# Properties predicted by machine learning for real and hypothetical materials (not simulated directly)

When the (010) surface of Si2O3(SO3) in C2/m (from the bulk band edges) is calculated with ML-hybrid DFT (HSE06), the IP is 8.5 eV.

When the (112̄0) surface plane of ferric fluoride (FeF₃) in P6₃/mmc (from the bulk band edges) is calculated with ML-hybrid DFT (HSE06), the IP is 12.0 eV.

We ran ML-hybrid DFT (HSE06) on the C₂H₃KN₈O₂(112) surface in Pnma (from the bulk band edges) and found that its IP is 6.9 eV.

We ran ML-r2SCAN+rVV10 on the SrYAgTe₃(010) surface in Cmcm (from the bulk band edges) and found that its IP is 3.4 eV.

We ran ML-r2SCAN+U on the (110) surface of LaSrB3O7 in Cmme (from the bulk band edges) and found that its IP is 6.7 eV.

When the (011) surface of MgYInS4 in Imma (from the bulk band edges) is calculated with ML-hybrid DFT (HSE06), the IP is 5.7 eV.

We ran ML-DFT (r2SCAN) on the Mg₂Si₂AsP₃(001) surface in C2 (from the bulk band edges) and found that its IP is 5.0 eV.

When the (100) surface plane of strontium disulfide (SrS₂) in P2₁/c (from the bulk band edges) is calculated with ML-DFT (r2SCAN), the IP is 4.8 eV.

When the SrBiO₃(001) surface in C2/m (from the bulk band edges) is calculated with ML-DFT (r2SCAN), the IP is 3.7 eV.

When the (001) surface of BiCo2GaO5 in P-1 (from the bulk band edges) is calculated with ML-hybrid DFT (HSE06), the IP is 5.0 eV.

We ran ML-DFT (r2SCAN) on the ordered In₀.₅Al₀.₅Se(001) surface in Pnma (from the bulk band edges) and found that its IP is 5.4 eV.

We ran ML-hybrid DFT (HSE06) on the SrHf₂O₂N₂(101̄0) surface in R3̄m (from the bulk band edges) and found that its IP is 4.6 eV.

We ran ML-DFT (r2SCAN) on the MgTiN₂(100) surface in Pna2₁ (from the bulk band edges) and found that its IP is 4.5 eV.

When the Ba₃Zr₂S₇(101̄) surface in C2 (from the bulk band edges) is calculated with ML-r2SCAN+rVV10, the IP is 5.2 eV.

When the CaMn₂Sb₂(101̄8) surface in P3̄m1 (from the bulk band edges) is calculated with ML-hybrid DFT (HSE06), the IP is 4.1 eV.

When the (110) surface plane of cobaltic chloride (CoCl₃) in P2₁/c (from the bulk band edges) is calculated with ML-DFT (r2SCAN), the IP is 8.0 eV.

When the La₂AcWO₆Cl₃(001) surface in P2₁/m (from the bulk band edges) is calculated with ML-r2SCAN+rVV10, the IP is 7.5 eV.

When the (112̄1) surface plane of nickel(II) niobate (NiNb₂O₆) in P321 (from the bulk band edges) is calculated with ML-DFT (r2SCAN), the IP is 7.3 eV.

When the (11-1) surface of YZrO3 in C2 (from the bulk band edges) is calculated with ML-hybrid DFT (HSE06), the IP is 3.3 eV.

We ran ML-hybrid DFT (HSE06) on the (331) surface plane of plumbous oxide (PbO) in Fm3̄m (from the bulk band edges) and found that its IP is 4.6 eV.

We ran ML-DFT (r2SCAN) on the (310) surface of CuSi2P3 in Cmc21 (from the bulk band edges) and found that its IP is 5.1 eV.

We ran ML-DFT (r2SCAN) on the La₄O₄TeSe(001) surface in Cmmm (from the bulk band edges) and found that its IP is 5.3 eV.

When the SrBi₂O₄(001) surface in C2/m (from the bulk band edges) is calculated with ML-hybrid DFT (HSE06), the IP is 5.7 eV.

We ran ML-hybrid DFT (HSE06) on the C₇H₅ONS(001) surface in P2₁ (from the bulk band edges) and found that its IP is 6.0 eV.